Neither calculated nor measured, every value below is a machine-learned model's estimate of what the named method would find. Some random noise has been added.

Applied to the Hf interstitial held at the vacancy-dopant cluster N4V in silicon (Si), ML-HSE06 hybrid DFT gives the interstitial binding energy (relative to the existing neutral cluster and a distant neutral interstitial, positive if bound) as about 1.1 eV.
[ML-HSE06 hybrid DFT] The complex binding energy for neutral defects (energy released on pairing) for a defect pair of a tantalum interstitial defect and a vanadium interstitial defect in wurtzite beryllia is 0.7 eV.
We consider a nearest-neighbor N_i–Ta_i pair in diamond-cubic germanium (Fd-3m), for which the ML-HSE06 hybrid DFT binding energy of the complex (energy released on pairing) for neutral pair from neutral constituents is about 2.9 eV.
ML-HSE06 hybrid DFT | magnesium on the strontium site adjacent to a hafnium interstitial defect (Mg_Sr–Hf_i) in tetragonal strontium titanate | pairing energy (neutral pair from neutral constituents, energy cost of separating the pair) | 2.7 eV
ML-r2SCAN meta-GGA | the interface between Ir (111) and OsB₂ (210) (ruthenium diboride structure) containing O at a coverage of 0.83 ML (remark: not checked against measurements) | work of separation (relaxed separated slabs minus the joined interface, per unit area, with the impurity on its preferred side) | 0.3 J m⁻²
Applied to Cu on Ge's site next to Mg on Ge's site in zinc-blende SiGe (F-43m, an ordered alloy), ML-HSE06 hybrid DFT gives the pairing energy (positive if bound) for neutral pair from neutral constituents as 0.9 eV.
Estimated E_b (energy cost of separating the pair) for neutral pair from neutral constituents for Cd at a substitutional site neighboring Mg at a substitutional site in Ge (ML-HSE06 hybrid DFT): 1.08 eV.
The binding energy (positive if they attract) (between neutral defects) that ML-HSE06 hybrid DFT assigns to the Al_Ge–B_i complex in α-germanium is 0.6 eV.
